Machine-learning estimates for materials that may not exist

With ML-hybrid DFT (HSE06), we obtain for C<sub>15</sub>H<sub>14</sub>BrSO [P-1, no. 2] a predicted E<sub>gap</sub> of 2.9 eV.
Calculations on ScTeI<sub>7</sub> [P3<sub>1</sub>, no. 144] with an ML model of an optimally tuned hybrid with spin-orbit coupling yield a predicted E<sub>gap</sub> of 2.7 eV.
Calculations on Ag<sub>3</sub>Sn<sub>2</sub>Te<sub>3</sub>PdS<sub>12</sub> [I4/m, no. 87] with ML-hybrid DFT (HSE06) yield a predicted E<sub>gap</sub> of 0.0 eV.
With ML-hybrid DFT (HSE06), we obtain for Na<sub>11</sub>AlAgP<sub>5</sub> [Cm, no. 8] a predicted E<sub>gap</sub> of 1.3 eV.
Calculations on SrLuAlSiO<sub>6</sub> [P1, no. 1] with ML-hybrid DFT (HSE06) yield a predicted E<sub>gap</sub> of 6.4 eV.
Calculations on NbC2H6TeCl5 [Cmc21] with ML-hybrid DFT (HSE06) yield a predicted E<sub>gap</sub> of 2.4 eV.
With ML-HSEsol, we obtain for Zn2InAlTe4 [I-4] a predicted E<sub>gap</sub> of 1.3 eV.
With ML-DD-r2SCANH with spin-orbit coupling, we obtain for Li<sub>4</sub>Sc<sub>3</sub>Zr<sub>7</sub>Ir<sub>8</sub>In<sub>3</sub>Sn<sub>6</sub>Sb<sub>4</sub> [Cm, no. 8] a predicted E<sub>gap</sub> of 1.0 eV.
Calculations on Ba<sub>3</sub>Nb<sub>8</sub>HO<sub>13</sub> [Cmmm, no. 65] with ML-hybrid DFT (HSE06) yield a predicted E<sub>gap</sub> of 0.0 eV.
Calculations on SrMg<sub>2</sub>Fe<sub>2</sub>O<sub>7</sub> [I4/mmm, no. 139] with ML-hybrid DFT (HSE06) yield a predicted E<sub>gap</sub> of 0.0 eV.
With ML-hybrid DFT (HSE06), we obtain for Si<sub>2</sub>SnSeSO [Cm, no. 8] a predicted E<sub>gap</sub> of 1.6 eV.
Calculations on ScTi<sub>2</sub>Mn<sub>9</sub> [R-3m, no. 166] with ML-hybrid DFT (HSE06) yield a predicted E<sub>gap</sub> of 0.0 eV.